Machine-learning estimates, not calculations

When the CuAl₂(110) [I4/mcm]/RuAl(111) [Pm-3m] interface is calculated with ML-r2SCAN+rVV10, the work of separation is 5.1 J/m².
When the TiRu(110) [Pm-3m]/V₂C(110) [Pbcn] interface is calculated with ML-r2SCAN+rVV10, the work of separation is 4.5 J/m².
We ran ML-r2SCAN+rVV10 on the LaNi₂(111) [Fd-3m]/HoMg(100) [Pm-3m] interface and found that its work of separation is 2.3 J/m².
When Mg(0001) on a ReB₂(11−20) substrate is calculated with ML-r2SCAN+rVV10 (remark: this method has passed no lab check, and failed one on pairs that react), the work of separation is 3 J/m².
We ran ML-r2SCAN+rVV10 on the In(110) [I4/mmm]/LuPd(110) [Pm-3m] interface and found that its work of separation is 1.9 J/m².
We ran ML-r2SCAN+rVV10 on the TaO₂(100) [P4₂/mnm]/CaZnF₄(112) [I4₁/a] interface (remark: this method failed a lab check: work of separation) and found that its work of separation is 1.4 J/m².
We ran ML-r2SCAN+rVV10 on the TbZn(111) [Pm-3m]/V₈N(100) [P4₂/mnm] interface and found that its work of separation is 3.6 J/m².
When the Tl(10-11) [P6₃/mmc]/Cs₂PtCl₆(111) [Fm-3m] interface is calculated with ML-r2SCAN+rVV10 (remark: this method failed a lab check: work of separation), the work of separation is 0.4 J/m².
We ran ML-r2SCAN+rVV10 on the WB(001) [I4₁/amd]/YMg(110) [Pm-3m] interface and found that its work of separation is 3.3 J/m².
When the HfO₂(110) [Fm-3m]/Si₂N₂O(100) [Cmc2₁] interface is calculated with ML-r2SCAN+rVV10, the work of separation is 2.6 J/m².
When Na(110) on a Mo-terminated SrMoO₃(001) substrate is calculated with ML-r2SCAN+rVV10 (remark: this method has passed no lab check, and failed one on pairs that react), the work of separation is 0.9 J/m².
When the Y₂BiO₂(101) [I4/mmm]/Ga(100) [Cmce] interface is calculated with ML-r2SCAN+rVV10, the work of separation is 1.1 J/m².
When the Au(110) [Fm-3m]/NiS(02-21) [R3m] interface is calculated with ML-r2SCAN+rVV10, the work of separation is 1.4 J/m².
When the Si₃Ge(210) [P-4m2] [diamond structure (310)]/Cu₂CdGeSe₄(001) [I-42m] interface is calculated with ML-r2SCAN+rVV10, the work of separation is 0.9 J/m².
When the NbIr(110) [P4/mmm]/TaN(11-20) [P-62m] interface is calculated with ML-r2SCAN+rVV10, the work of separation is 3.9 J/m².
We ran ML-r2SCAN+rVV10 on the Nb₅N₆(10-10) [P6₃/mcm]/YRh₂(110) [Fd-3m] interface and found that its work of separation is 3.5 J/m².
When I4/mmm Gd2BiO2(001) on P2/c InTaO4(110) is calculated with ML-r2SCAN+rVV10 (remark: this method failed a lab check: work of separation), the work of separation is 3.3 J/m².
We ran ML-r2SCAN+rVV10 on the Fe(110) [Im-3m]/Ti₂C(100) [Fd-3m] interface and found that its work of separation is 3.9 J/m².
We ran ML-r2SCAN+rVV10 on the GaAs(100) [F-43m]/Sr₂Sn(001) [Pnma] interface and found that its work of separation is 1.3 J/m².
When the V₃S(101) [I-42m]/Be(0001) [P6₃/mmc] interface is calculated with ML-r2SCAN+rVV10, the work of separation is 3.1 J/m².
We ran ML-r2SCAN+rVV10 on P63/mmc TaS2(0001) on P6322 Ni3N(11-21) and found that its work of separation is 1.7 J/m².
When the ZnSnP₂(101) [I-42d]/ZnCN₂(110) [I-42d] interface is calculated with ML-r2SCAN+rVV10, the work of separation is 0.8 J/m².
When V(110) on a Li₂CO₃(001) substrate is calculated with ML-r2SCAN+rVV10 (remark: this method failed a lab check: a work of adhesion's change between two substrates), the work of separation is 1.2 J/m².
When the LaRh(010) [Cmcm]/NdTe(100) [Fm-3m] interface is calculated with ML-r2SCAN+rVV10, the work of separation is 1 J/m².